ML-r2SCAN+rVV10 predicts that Sc7Si7Bi7MoO38 [P-1] has an E_form of -2.8 eV per atom.
ML-r2SCAN+rVV10 gives melt-quenched amorphous Zr₀.₄₇Y₀.₃₄La₀.₁₉O₁.₇₃₅ (remark: a learned potential made the glass) a density (d) of 5.5 g cm⁻³.
ML-r²SCAN predicts that amorphous Ti92Zr8 oxide (remark: a learned potential made the glass) has a static relative permittivity of 32.
ML-r²SCAN predicts that the crystalline W₃VN₄/amorphous HfSiO₄ interface (remark: a learned potential made the glass; this method failed a lab check) has an effective work function of the metal on the dielectric of 5.1 eV.
ML-r²SCAN predicts that NbFe6As8Pt [P-1] has a G of 61 GPa.
ML-r²SCAN gives AgHg₂InS₄ [I-42m] an estimated band gap of 0.3 eV.
ML-r2SCAN+rVV10 predicts that Sc₃InSiGe₃O₁₄ [C2/c] has a Tr(κL)/3 of the isotopically pure material at 300 K (BTE, r2SCAN functional) of 4 W m-1 K-1.
ML-HSE predicts that Al₃InTe₂S₉ [C2] has an estimated band gap of 1.9 eV.
ML-r2SCAN+rVV10 gives Na₃Li₃PdSe₄ [P2] a K0 of 35 GPa.
ML-HSE predicts that ZrIrBi(110) [F-43m] (from the bulk band edges) has an ionization potential of 4.2 eV.
ML-r²SCAN predicts that lithium tungstate [R3] has a clamped-ion dielectric permittivity ε(∞) of 2.6.
ML-r2SCAN+rVV10 with HSE06 band edges gives the cubic CsBr(100)/rhombohedral KDyS₂(10-14) heterojunction (remark: 4f levels left out) a valence band offset (CsBr relative to KDyS₂) of -1.6 eV.
ML-HSE predicts that the (001) surface of SrV2O6 [C2/c] (from the bulk band edges) has an ionization potential of 8.5 eV.
ML-r²SCAN gives the crystalline IrNi/amorphous HfO₂ interface (remark: a learned potential made the glass) a work of separation W_sep without relaxation of 1.6 J m-2.
ML-HSE gives amorphous Ta43Al25Si23Sr9 oxide (remark: a learned potential made the glass) an estimated E_gap (incl. tail states) of 5.0 eV.
ML-r2SCAN+rVV10 with HSE06 band edges predicts that Au(001) on Ca-ended CaSnO3(010) (orthorhombic perovskite structure) has an n-type SBH of 1.5 eV.
ML-r²SCAN predicts that Ba2RhZn5 [I4mm] has an ωp of 3.3 eV.
ML-r²SCAN predicts that Y₂CTe(10-14) [R-3m] has a workfunction of 3.6 eV.
ML-HSE gives Sr₂ScHO₃ [P4/nmm] an estimated band gap of 5.0 eV.
ML-r2SCAN+rVV10 gives melt-quenched amorphous C₄₇N₁₀Ti₄₃ (density 2.896 g/cm³) (remark: a learned potential made the glass) a formation energy of -0.4 eV per atom.
ML-RPBE gives Sr₃Au₈(013) [Immm] a Cl adsorption energy (RPBE) of -1.6 eV.
ML-r2SCAN+rVV10 predicts that Ca(001)/C-terminated WC(0001) (remark: this method failed a lab check) has a work of separation (WoS) of 3.6 J m-2.
ML-r2SCAN+rVV10 with HSE06 band edges gives Sr(111) on HfSiO4(101) (zircon structure) an n-type SBH of 2.1 eV.
ML-r2SCAN+rVV10 gives Fm-3m CaTe(100) on I4/mmm TaNi2(110), fit 2 (remark: this method failed a lab check) a work of interfacial separation of 1.5 J m-2.
an ML model of the study of adsorption in HSE06+D4 (starting from r2SCAN's structures) predicts that the (10-11) surface of CrWS4 [P-6m2] has an energy change on sulfur adsorption using the HSE06 hybrid functional with Grimme's D4 dispersion of -0.7 eV.
ML-r²SCAN predicts that Pd₂AgGa₈ [C2/m] has an estimated band gap of 0.0 eV.
ML-r²SCAN gives YScTe₃(510) [C2/c] (from the bulk band edges) an ionization potential of 5.0 eV.
ML-r2SCAN and r2SCAN+rVV10 predicts that LiMg₂InSe₄ [Cm] has a clamped-ion dielectric permittivity ε(∞) of 4.9.
ML-r2SCAN+rVV10 gives bilayer Rb₂WSe₄ (remark: this method failed a lab check) an interlayer separation energy of 0.25 J m-2.
ML-HSE gives Sr₂TeO₅ [C2/c] a clamped-ion dielectric permittivity ε(∞) of 3.3.
ML-r²SCAN gives Ca and Hf on each other's sites in Ca5Hf2N6 [C2/m] (charge: 0) a defect formation energy E_form of a closely spaced antisite pair of 1.4 eV.
ML-r²SCAN predicts that Ca₃Zn₂In₃(001) [Cmcm] has a workfunction of 3.4 eV.